compound	theory	remark	VBM of the first layer relative to the second layer [eV]
Ga0.625In0.375As/In0.125Ga0.875As0.6875Sb0.3125 interface on AlSb(001)	ML-HSE06 + SOC	this method failed a lab check	-0.19
In0.1875Al0.125Ga0.6875N/Ga0.0625Al0.9375N interface on AlN(0001)	ML-HSE06 + SOC	this method failed a lab check	1.02
GaP0.25As0.75/In0.4375Ga0.5625As0.5P0.5 interface on AlAs(110)	ML-HSE06 + SOC	this method failed a lab check	0.05
Ge0.9375Sn0.0625/In0.4375Al0.3125Ga0.25P on GaP(110)	ML-HSE06 + SOC	this method failed a lab check	1.41
InP0.6875As0.3125/GaAs interface on InAs(001)	ML-HSE06 + SOC	this method failed a lab check	-0.48
Ga0.5In0.5P/AlAs interface on AlAs0.625P0.375(110)	ML-HSE06 + SOC	this method failed a lab check	0.09
GaP/In0.4375Al0.5Ga0.0625P interface on GaAs(001)	ML-HSE06 + SOC	this method failed a lab check	0.47
In0.3125Ga0.6875As0.3125Sb0.6875/InAs0.9375Sb0.0625 on AlSb(001)	ML-HSE06 + SOC	this method failed a lab check	0.40